A fitted model's guesses for possibly hypothetical materials (not simulated directly):

When Ba4InAs3Te (No. 65) is calculated with ML-r2SCAN+rVV10 and r2SCAN, the wavenumber of the most intense infrared band is 136 cm-1. We ran ML-r2SCAN+U and HSE06 on Si2Co(AsO4)2 (P-1) and found that its wavenumber of the most intense infrared band is 907 cm-1. When AgAl3As2S2 (No. 115) is calculated with ML-r2SCAN+rVV10 and r2SCAN, the wavenumber of the most intense infrared band is 399 cm-1. We ran ML-r2SCAN+U and HSE06 on Ba3CuNb2O9 (P-3m1) and found that its wavenumber of the most intense infrared band is 188 cm-1. We ran ML-r2SCAN+U and HSE06 on MgRh2O4 (magnesium rhodium oxide) (No. 141) and found that its wavenumber of the most intense infrared band is 534 cm-1. When Ru(NaO)2(PO4)2 (No. 14) is calculated with ML-r2SCAN+U and HSE06, the wavenumber of the most intense infrared band is 1025 cm-1. We ran ML-r2SCAN+U and HSE06 on SrWF5 (strontium tungsten fluoride) (No. 15) and found that its wavenumber of the most intense infrared band is 493 cm-1. We ran ML-r2SCAN+U and HSE06 on PuMg2Ti4Mn3O18 (No. 20) and found that its wavenumber of the most intense infrared band is 407 cm-1. We ran ML-r2SCAN+U and HSE06 on Ba2MnPbO6 (barium manganese lead oxide) (No. 166) and found that its wavenumber of the most intense infrared band is 466 cm-1. When Ba2FeTaO6 (barium iron tantalum oxide) (No. 14) is calculated with ML-r2SCAN+U and HSE06, the wavenumber of the most intense infrared band is 211 cm-1. When CaScInS4 (calcium scandium indium sulfide) (No. 74) is calculated with ML-r2SCAN meta-GGA, the wavenumber of the most intense infrared band is 233 cm-1. We ran ML-r2SCAN+rVV10 and r2SCAN on GaSiS3 (No. 162) and found that its wavenumber of the most intense infrared band is 480 cm-1. We ran ML-r2SCAN+rVV10 and r2SCAN on MgV2O2F8 (No. 12) and found that its wavenumber of the most intense infrared band is 763 cm-1. When KIrO4 (potassium iridium oxide) (No. 88) is calculated with ML-PBEsol+U, the wavenumber of the most intense infrared band is 813 cm-1. We ran ML-PBEsol+U on Ca3CrGa2MoO10 (No. 65) and found that its wavenumber of the most intense infrared band is 425 cm-1. We ran ML-r2SCAN meta-GGA on CaCd2CoAs4 (calcium cadmium cobalt arsenide) (No. 55) and found that its wavenumber of the most intense infrared band is 208 cm-1. When EuAl2I8 (europium aluminum iodide) (No. 13) is calculated with ML-r2SCAN+rVV10 and HSE06, the wavenumber of the most intense infrared band is 336 cm-1. When BaAg2HfTe4 (barium silver hafnium telluride) (No. 23) is calculated with ML-r2SCAN+rVV10 and r2SCAN, the wavenumber of the most intense infrared band is 173 cm-1. When CaSO4 (No. 8) is calculated with ML-r2SCAN meta-GGA, the wavenumber of the most intense infrared band is 1094 cm-1. We ran ML-r2SCAN+U+rVV10 and HSE06 on Zn(OH)2 (No. 164) and found that its wavenumber of the most intense infrared band is 612 cm-1. When K3BAs2 (C2/c) is calculated with ML-r2SCAN+rVV10 and r2SCAN, the wavenumber of the most intense infrared band is 1081 cm-1. We ran ML-r2SCAN meta-GGA on CsKBiRuO5 (No. 57) and found that its wavenumber of the most intense infrared band is 476 cm-1. We ran ML-r2SCAN+U and HSE06 on CaCdFe4O8 (calcium cadmium iron oxide) (No. 160) and found that its wavenumber of the most intense infrared band is 327 cm-1. We ran ML-r2SCAN meta-GGA on KNaNi2Ti4O10F2 (C2/m) and found that its wavenumber of the most intense infrared band is 386 cm-1. When OsNiF6 (osmium nickel fluoride) (No. 148) is calculated with ML-r2SCAN+U and HSE06, the wavenumber of the most intense infrared band is 543 cm-1. When MgAl2TeSe3 (No. 1) is calculated with ML-r2SCAN+rVV10 and r2SCAN, the wavenumber of the most intense infrared band is 325 cm-1. When BaLi2GeTeS3 (P1) is calculated with ML-r2SCAN+rVV10 and r2SCAN, the wavenumber of the most intense infrared band is 366 cm-1. When LiInSi2P3 (No. 53) is calculated with ML-r2SCAN meta-GGA, the wavenumber of the most intense infrared band is 421 cm-1. When TbCuO3 (terbium copper oxide) (No. 167) is calculated with ML-r2SCAN and HSE06, the wavenumber of the most intense infrared band is 457 cm-1. We ran ML-r2SCAN+U+rVV10 and HSE06 on NiSn5O12 (C2/m) and found that its wavenumber of the most intense infrared band is 471 cm-1. We ran ML-r2SCAN meta-GGA on Rb2LiHoF6 (rubidium lithium holmium fluoride) (No. 14) and found that its wavenumber of the most intense infrared band is 349 cm-1. When Ca2Al2Te5 (P21/c) is calculated with ML-r2SCAN meta-GGA, the wavenumber of the most intense infrared band is 280 cm-1.